crystal & functional & remark & estimated optical gap E$_{opt}$ from Tauc extrapolation [eV] \\
\hline
B$_{26}$Te$_{38}$S$_{36}$ glass (at.%) & ML-r²SCAN with HSE06's shift & a learned potential made the glass; this method failed a lab check & 1.1 \\
amorphous Si49Mg21Al18Nb12 oxide & ML-r²SCAN with HSE06's shift & a learned potential made the glass; this method failed a lab check & 4.8 \\
amorphous Hf56Co29La15 oxide & ML-r²SCAN with HSE06's shift & a learned potential made the glass; this method failed a lab check & 4.4 \\
As$_{23}$Te$_{41}$S$_{36}$ glass (at.%) & ML-r²SCAN with HSE06's shift & a learned potential made the glass; this method failed a lab check & 0.9 \\
SiO$_{2}$–HfO$_{2}$–BaO glass (82 mol% SiO$_{2}$, 14 mol% HfO$_{2}$, 4 mol% BaO) & ML-r²SCAN with HSE06's shift & a learned potential made the glass; this method failed a lab check & 6.5 \\
(HfO$_{2}$)$_{0.697}$(SiO$_{2}$)$_{0.277}$(Ta$_{2}$O$_{5}$)$_{0.026}$ glass & ML-r²SCAN with HSE06's shift & a learned potential made the glass; this method failed a lab check & 5.4 \\
HfO$_{2}$–TiO$_{2}$–ZrO$_{2}$ glass (65 mol% HfO$_{2}$, 29 mol% TiO$_{2}$, 6 mol% ZrO$_{2}$) & ML-r²SCAN with HSE06's shift & a learned potential made the glass; this method failed a lab check & 4.3 \\
HfO$_{2}$–SiO$_{2}$–TiO$_{2}$ glass (55 mol% HfO$_{2}$, 35 mol% SiO$_{2}$, 10 mol% TiO$_{2}$) & ML-r²SCAN with HSE06's shift & a learned potential made the glass; this method failed a lab check & 4.5 \\
(SiO$_{2}$)$_{0.737}$(Al$_{2}$O$_{3}$)$_{0.17}$(MgO)$_{0.094}$ glass & ML-r²SCAN with HSE06's shift & a learned potential made the glass; this method failed a lab check & 6.5 \\
(TiO$_{2}$)$_{0.684}$(Al$_{2}$O$_{3}$)$_{0.224}$(Nb$_{2}$O$_{5}$)$_{0.092}$ glass & ML-r²SCAN with HSE06's shift & a learned potential made the glass; this method failed a lab check & 4.1 \\
Ga$_{7}$Sb$_{51}$Te$_{42}$ glass (at.%) & ML-r²SCAN with HSE06's shift & a learned potential made the glass; this method failed a lab check & 0.4 \\
amorphous Sn35Al26Si20In19 oxide & ML-r²SCAN with HSE06's shift & a learned potential made the glass; this method failed a lab check & 3.2 \\
Si$_{35}$As$_{13}$P$_{19}$Te$_{33}$ glass (at.%) & ML-r²SCAN with HSE06's shift & a learned potential made the glass; this method failed a lab check & 1.0 \\
Ge$_{16}$Se$_{71}$S$_{13}$ glass (at.%) & ML-r²SCAN with HSE06's shift & a learned potential made the glass; this method failed a lab check & 1.7 \\
Al$_{0.5}$Si$_{0.5}$O$_{0.49}$N$_{0.84}$ glass & ML-r²SCAN with HSE06's shift & a learned potential made the glass; this method failed a lab check & 4.8 \\
(ZrO$_{2}$)$_{0.538}$(TiO$_{2}$)$_{0.363}$(La$_{2}$O$_{3}$)$_{0.099}$ glass & ML-r²SCAN with HSE06's shift & a learned potential made the glass; this method failed a lab check & 4.4 \\